Estimates from a network trained on simulations for materials that may not exist:

[ML-r²SCAN+rVV10] a-(HfO2)0.701(Lu2O3)0.299 (remark: a learned potential made the glass): density = 9.4 g/cm³
[ML-r²SCAN+rVV10] a-In27Ge29Se44 (at.%) (remark: a learned potential made the glass): density = 5.4 g/cm³
[ML-r²SCAN+rVV10] amorphous In58Ir42 oxide (remark: a learned potential made the glass): density = 7.7 g/cm³
[ML-r²SCAN+rVV10] a-(HfO2)0.798(Al2O3)0.124(ZrO2)0.079 (remark: a learned potential made the glass): density = 8.2 g/cm³
[ML-r²SCAN+rVV10] amorphous Hf56B44 oxide (remark: a learned potential made the glass): density = 6.7 g/cm³
[ML-r²SCAN+rVV10] a-(GeO2)0.44(SrO)0.43(ZrO2)0.13 (remark: a learned potential made the glass): density = 4.6 g/cm³
[ML-r²SCAN+rVV10] a-(HfO2)0.876(Ta2O5)0.062(Y2O3)0.062 (remark: a learned potential made the glass): density = 8.9 g/cm³
[ML-r²SCAN+rVV10] a-Nb9Ga9S82 (at.%) (remark: a learned potential made the glass): density = 2.6 g/cm³
[ML-r²SCAN] Zr96Hf4 metallic glass (at.%) (remark: a learned potential made the glass): density = 6.8 g/cm³
[ML-r²SCAN+rVV10] a-As33S67 (at.%) (remark: a learned potential made the glass): density = 2.9 g/cm³
[ML-r²SCAN+rVV10] a-(SnO2)0.83(B2O3)0.17 (remark: a learned potential made the glass): density = 5.6 g/cm³
[ML-r²SCAN+rVV10] amorphous Si49Ba24Te27 (remark: a learned potential made the glass): density = 4.4 g/cm³
[ML-r²SCAN+rVV10] amorphous Hf55Ta27Sc12Ti6 oxide (remark: a learned potential made the glass): density = 8.2 g/cm³
[ML-r²SCAN+rVV10] a-Ge41Sb31S28 (at.%) (remark: a learned potential made the glass): density = 4.8 g/cm³
[ML-r²SCAN+rVV10] amorphous Si63Al21B16 oxide (remark: a learned potential made the glass): density = 2.2 g/cm³
[ML-r²SCAN+rVV10] a-(Bi2O3)0.522(In2O3)0.248(MgO)0.23 (remark: a learned potential made the glass): density = 7.6 g/cm³
[ML-r²SCAN+rVV10] a-Ge58As42 (at.%) (remark: a learned potential made the glass): density = 5.1 g/cm³
[ML-r²SCAN+rVV10] a-Ag25Si17Te58 (at.%) (remark: a learned potential made the glass): density = 6.0 g/cm³
[ML-r²SCAN+rVV10] amorphous Si93P7 oxynitride with 46% N (remark: a learned potential made the glass): density = 2.7 g/cm³
[ML-r²SCAN+rVV10] a-(ZnO)0.43(GeO2)0.409(Ga2O3)0.075(HfO2)0.086 (remark: a learned potential made the glass): density = 5.4 g/cm³
[ML-r²SCAN+rVV10] amorphous As47Ga13S29Se11 (remark: a learned potential made the glass): density = 4.1 g/cm³
[ML-r²SCAN+rVV10] amorphous B57Ba16Ca14P13 oxide (remark: a learned potential made the glass): density = 3.1 g/cm³
[ML-r²SCAN+rVV10] a-(Al2O3)0.444(TiO2)0.387(La2O3)0.169 (remark: a learned potential made the glass): density = 4.2 g/cm³
[ML-r²SCAN+rVV10] a-(ZnO)0.785(WO3)0.168(Ga2O3)0.047 (remark: a learned potential made the glass): density = 5.9 g/cm³
[ML-r²SCAN+rVV10] a-(Nb2O5)0.493(TiO2)0.507 (remark: a learned potential made the glass): density = 4.2 g/cm³
[ML-r²SCAN+rVV10] a-(TiO2)0.97(BaO)0.03 (remark: a learned potential made the glass): density = 4.0 g/cm³
[ML-r²SCAN+rVV10] a-(Al2O3)0.504(HfO2)0.374(Nb2O5)0.122 (remark: a learned potential made the glass): density = 5.2 g/cm³
[ML-r²SCAN+rVV10] a-K2O (remark: a learned potential made the glass): density = 3.1 g/cm³
[ML-r²SCAN+rVV10] a-(GeO2)0.481(TiO2)0.262(Ta2O5)0.093(ZrO2)0.164 (remark: a learned potential made the glass): density = 4.8 g/cm³
[ML-r²SCAN+rVV10] amorphous Si42Co33Mg16Al9 oxide (remark: a learned potential made the glass): density = 3.3 g/cm³
[ML-r²SCAN] Ca89Si6B5 metallic glass (at.%) (remark: a learned potential made the glass): density = 2.0 g/cm³
[ML-r²SCAN+rVV10] amorphous Hf86Al9Mg5 oxide (remark: a learned potential made the glass): density = 8.9 g/cm³